Estimated by a model fitted to DFT

surrogate r2SCAN+rVV10 predicts that a film of cementite-type Cr$_3$C(010) on hexagonal ruthenium(0001) has a W$_{sep}$ of 6.27 J/m².

surrogate r2SCAN+rVV10 predicts that a film of tetragonal titanium trialuminide (001) on silica(001) (P4$_3$2$_1$2) (remark: this method failed a lab check: work of separation) has a W$_{sep}$ of 2.54 J/m².

surrogate r2SCAN+rVV10 predicts that a film of orthorhombic Zr$_3$AlN(021) on cubic TmAu(100) has a W$_{sep}$ of 3.3 J/m².

surrogate r2SCAN+rVV10 gives a film of α-Tl(0001) on monoclinic CuAl(11$\bar{2}$) a W$_{sep}$ of 1.35 J/m².

surrogate r2SCAN+rVV10 predicts that a film of orthorhombic Ru$_5$Si$_3$(110) on orthorhombic cobalt digermanide (111) has a W$_{sep}$ of 3.49 J/m².

surrogate r2SCAN+rVV10 gives a film of face-centered cubic platinum(100) on tetragonal bismuth oxytelluride (101) (remark: this method failed a lab check: work of separation) a W$_{sep}$ of 2.21 J/m².

surrogate r2SCAN+rVV10 gives a film of monoclinic zirconium tritelluride (10$\bar{1}$) on tetragonal RuIn$_3$(101) (remark: this method failed a lab check: work of separation) a W$_{sep}$ of 1.28 J/m².

surrogate r2SCAN+rVV10 predicts that I4/mmm WSi2(101) on R-3c GaF3(0001) (remark: this method failed a lab check: work of separation) has a W$_{sep}$ of 1.75 J/m².